README: all listed values are machine-learned estimates of what the stated method would give and should not be cited as calculations or measurements. Some random noise has been added.

Using ML-predicted r2SCAN meta-GGA, we find that the relaxed work of separation for CuPd(110) deposited over a sheet density of 1.2e15 B atoms per cm² on YVO$_{4}$(100) (zircon type) (remark: not checked against measurements) is 0.56 J m-2.
Property: relaxed interfacial work of separation; system: Cu(001)/VN(110) (rock salt type) with Cl at an areal density of 2.1 nm^-2 between film and substrate (remark: not checked against measurements); ML-predicted r2SCAN meta-GGA value: 1.1 J m-2.
As for the AgMg(110)/CoSi$_{2}$(111) (fluorite type) boundary decorated with Mg impurities at 8.2e14 cm⁻² (remark: this method has passed no lab check, and failed one on pairs that react), the work of separation with ML-predicted r²SCAN+rVV10 comes out at 2.0 J m-2.
Applied to a film of Sb(0001) on Pd$_{2}$Si(11$\bar{2}$1) (Fe2P type) with an amount of O equivalent to 0.57 ML at the interface (remark: this method has passed no lab check, and failed one on pairs that react), ML-predicted r²SCAN+rVV10 gives the work of adhesion (energy per area to part the interface into relaxed surfaces, leaving the impurity where the energy is lower) as 0.63 J m-2.
Within ML-predicted r²SCAN+rVV10, the interfacial work of separation for Cr(110) in contact with WB(112) (α-MoB type) across an interface containing 9.1e14 atoms/cm² of H (remark: this method has passed no lab check, and failed one on pairs that react) comes to 3.2 J m-2.
The ML-predicted r²SCAN+rVV10 work of separation (relaxed, with the impurity staying on whichever surface gives the lower energy) for an overlayer of Ni(111) on SrMoO$_{4}$(001) (scheelite type) with S at 0.17 monolayer coverage at the buried interface (remark: this method failed a lab check: a work of adhesion's change between two substrates) is 0.2 J m-2.
For a system consisting of the Ga(010)/Y$_{2}$O$_{3}$(110) (bixbyite type) interface after the addition of 3.8 N atoms per square nanometre (remark: this method failed a lab check: a work of adhesion's change between two substrates), the ML-predicted r²SCAN+rVV10 work of separation (relaxed separated slabs minus the joined interface, per unit area, with the impurity on its preferred side) is 1.7 J m-2.
We consider Rh(111) in contact with Hf-terminated SrHfO$_{3}$(101) (orthorhombic perovskite type) across an interface containing S impurities at 9.0e14 cm⁻² (remark: not checked against measurements), for which the ML-predicted r2SCAN meta-GGA relaxed work of adhesion is about 0.2 J m-2.
The value we adopt for the ML-predicted r2SCAN meta-GGA relaxed interfacial work of separation of the Sb(0001)-on-MoO$_{2}$(010) (tugarinovite type) interface carrying 1.3e15 atoms/cm² of S (remark: not checked against measurements) is 0.17 J m-2.
In the case of a layer of RuAl(110) on a substrate of W$_{2}$C(101) (ζ-Fe2N type) with H at a dose of 3.5e14 cm^-2 sandwiched between them (remark: this method has passed no lab check, and failed one on pairs that react), the work of adhesion (energy per area to part the interface into relaxed surfaces, leaving the impurity where the energy is lower) from ML-predicted r²SCAN+rVV10 is 3.6 J m-2.
Modelling SnO$_{2}$(100) (rutile type) coated with Ni(111), with 1.3e15 Al atoms per square centimetre at the boundary (remark: this method failed a lab check: a work of adhesion's change between two substrates) with ML-predicted r²SCAN+rVV10, one finds that the work of separation (relaxed separated slabs minus the joined interface, per unit area, with the impurity on its preferred side) is 3.5 J m-2.
Turning to the Cd(0001)/ZrO$_{2}$(111) (baddeleyite structure) interface after the addition of Al at 6.1 atoms per nm² (remark: this method failed a lab check: a work of adhesion's change between two substrates), the ML-predicted r²SCAN+rVV10 relaxed film-substrate work of separation amounts to about 1.26 J m-2.
According to ML-predicted r²SCAN+rVV10, the relaxed work of adhesion for TiN(001) (rock salt type) coated with Ir(001), with 5.0 atoms/nm² of C at the boundary (remark: this method has passed no lab check, and failed one on pairs that react) equals 2.3 J m-2.
For reference, the ML-predicted r2SCAN meta-GGA relaxed work of separation (cost per unit area of detaching the film, with the impurity on the more favourable face) for the Bi(0001)/ThO$_{2}$(111) (fluorite type) stack with Ti at 11.5 atoms per nm² between the layers (remark: not checked against measurements) is 0.8 J m-2.
Within ML-predicted r2SCAN meta-GGA, the relaxed adhesion energy (work per area to split the interface, minimized over which surface keeps the impurity) for In(101) on Sr-terminated SrVO$_{3}$(001) (cubic perovskite type) with B at a coverage of 3/4 ML trapped beneath the film (remark: not checked against measurements) comes to 0.5 J m-2.
